Approximate values: calculated results with some random noise added.

The approximate HSE06 value of the transition level ε(0/−) measured down from the CBM for P on Si's site next to Ti on Hf's site in HfSiO4 (I41/amd) is about 1.13 eV.
With approximate r²SCAN, the segregation energy per point defect for a Σ5(210) Mo GB with C_i at site 3 is -2.33 eV.
The approximate dielectric-dependent hybrid+SOC functional places the conduction band offset of BiInO3 with respect to PbHfO3 for a PbHfO3/BiInO3 heterostructure grown on BaSnO3(001) (remark: this method failed a lab check: barrier for electrons) at about -0.17 eV.
With exchange and correlation described by approximate HSE06, the E_bind (neutral pair from neutral constituents, energy released on pairing) for La on Zr's site next to Si on Hf's site in HfZrO4 (Pc, an ordered alloy) is about 0.88 eV.
Our approximate r2SCAN+rVV10 with HSE06 band edges estimate of the ΦBn for P4/mmm MnAl(001) deposited on F-43m InP(100) (remark: this method failed a lab check: a barrier's change between two metals on one substrate) is 0.3 eV.
In this work, the conduction band offset of In2Se3-tet with respect to Mo0.25W0.75Te2 for monolayer In2Se3-tet stacked on monolayer Mo0.25W0.75Te2 at the approximate r2SCAN+rVV10 with HSE06 band edges level is about -0.46 eV.
We report the approximate r²SCAN lowest total energy found for defects 5.91 Å apart minus that of the nearest pair in the -2 charge state for In-site Be paired with In-site Cd in InP as about -0.14 eV.
Next is Hf-site Sn paired with Hf-site Y in baddeleyite-type HfO2, where approximate HSE06 puts the transition level ε(+/0) measured from the VBM at about 0.5 eV.
Property: segregation energy ΔE_seg vs. bulk; system: P for Si in plane 5 (site 1, with 4 Si as neighbours) at a contact of amorphous Co0.50Si0.50 on Si, sample 1; approximate r2SCAN (Ansatz, unrelaxed) value: -0.52 eV.
At the approximate r2SCAN+rVV10 with HSE06 band edges level, the valence band offset of ZnS with respect to YOF for the F-43m ZnS(111)A/R-3m YOF(0001) heterojunction is about 0.09 eV.
Modelling Al0.5Ga0.5As on (001) GaAs with C substitution for As at the interface (1.56×10¹⁴ per cm²) with approximate HSE06, one finds that the segregation energy from bulk GaAs is about -0.2 eV.
Note that the approximate r2SCAN+rVV10 with HSE06 band edges valence band offset of SrCaSi with respect to FeP2 for the Pnma SrCaSi(001)/Pnnm FeP2(010) heterojunction is about 0.6 eV.
Next is Ca on Al's site next to Cl on O's site in alpha-Al2O3 (R-3c), where approximate HSE06 puts the E_bind (neutral pair from neutral constituents, energy released on pairing) at about 8.08 eV.
For the GaN–a-Hf2La2O7 interface (remark: a learned potential made the glass), the hole tunneling barrier expected from approximate r2SCAN with hybrid band edges is about 0.52 eV.
Using approximate r²SCAN, we find that the migration barrier in the (0 0 1) plane for diffusion of N-site C via N vacancies in AlN (charge state 0) is about 4.24 eV.
